compound; space group; method; C66 [GPa]
La2Mg2Os; P4/mmm; ML-r2SCAN; 25
Tl2P2S6; Pc; ML-r2SCAN+rVV10; 8
O7Ti2Zn3; I4/mmm; ML-r2SCAN; 93
AlLaO8VY; I4_1/amd; ML-r2SCAN; 22
GaRu5Zr4; P4/mmm; ML-r2SCAN; 78
SSe4Sr5; Immm; ML-r2SCAN+rVV10; 28
RaPd2O4; I41/a; ML-r2SCAN; 24
Al3B6Nb2; Cmmm; ML-r2SCAN; 173
Ga6MgAl5; Cmmm; ML-r2SCAN; 16
CrCu10MnSTe; P4/mmm; ML-r2SCAN; 44
CuPd2; I4/mmm; ML-r2SCAN; 42
AuBa4Sn; F222; ML-r2SCAN; 11
BaC2Rh2; P2/c; ML-r2SCAN; 53
As2Cu3LiO10; C2/m; ML-r2SCAN; 23
SYZn2; Cmcm; ML-r2SCAN; 38
S3Se2Sr6Te; C2/m; ML-r2SCAN+rVV10; 28